Estimates for ideal, clean interfaces

P42/mnm RuO2 (100)/Pnma YScO3 (100) interface
functional: ML-predicted r²SCAN+rVV10
remark: this method failed a lab check: work of separation
separation work: 2.09 J/m²

P6/mmm ThNi2 (10-10)/Cmc21 Sr2Nb2O7 (010) interface
functional: ML-predicted r²SCAN+rVV10
remark: this method failed a lab check: work of separation
separation work: 1.94 J/m²

Fm-3m Ir (100)/Pm-3m Rb3AuO (100) interface
functional: ML-predicted r²SCAN+rVV10
remark: this method failed a lab check: work of separation
separation work: 1.41 J/m²

Fm-3m NiSi2 (110)/P63/mmc La (0001) interface
functional: ML-predicted r²SCAN+rVV10
separation work: 2.75 J/m²

Fm-3m TaN(100) on Fm-3m PbTe(110)
functional: ML-predicted r²SCAN+rVV10
remark: this method failed a lab check: work of separation
separation work: 1.09 J/m²

Pm-3m ScPt (110)/P42/mnm MnF2 (100) interface
functional: ML-predicted r²SCAN+rVV10
remark: this method failed a lab check: work of separation
separation work: 1.92 J/m²

R-3m Sr2NBr (0001)/F-43m GaP (111)B interface
functional: ML-predicted r²SCAN+rVV10
separation work: 0.28 J/m²

Pm-3m CoAl (110)/Cmcm Pd3Te2 (010) interface
functional: ML-predicted r²SCAN+rVV10
separation work: 2.6 J/m²

Imm2 Cu2SnTe3(101) on P63/mmc PdTe(0001)
functional: ML-predicted r²SCAN+rVV10
separation work: 1.48 J/m²

Pnma Li3PO4(100) on R-3m Ba2PCl(10-14)
functional: ML-predicted r²SCAN+rVV10
separation work: 0.77 J/m²

In(101) on SrF2(111) (fluorite structure)
functional: ML-predicted r²SCAN+rVV10
remark: this method failed a lab check: a work of adhesion's change between two substrates
ideal work of separation (W_sep): 0.27 J/m²

Fm-3m Pt(100) on P-3m1 SrZn2P2(10-11)
functional: ML-predicted r²SCAN+rVV10
remark: this method failed a lab check: work of separation
separation work: 2.37 J/m²

Sb (0001) deposited on AlF3 (11−20) (rhombohedral trifluoride structure)
functional: ML-predicted r²SCAN+rVV10
remark: this method failed a lab check: a work of adhesion's change between two substrates
ideal work of separation (W_sep): 0.23 J/m²

Pm-3m FeCo(110) on P4/nmm LaCuOS(102)
functional: ML-predicted r²SCAN+rVV10
remark: this method failed a lab check: work of separation
separation work: 1.64 J/m²

P63/mmc Ta2AlC (0001)/P63/mcm Zr5Al3C (10-10) interface
functional: ML-predicted r²SCAN+rVV10
separation work: 4.41 J/m²

Zr (0001) deposited on Ti-terminated Ti2GaC (0001) (211 MAX structure)
functional: ML-predicted r²SCAN+rVV10
remark: this method has passed no lab check, and failed one on pairs that react
ideal work of separation (W_sep): 4.07 J/m²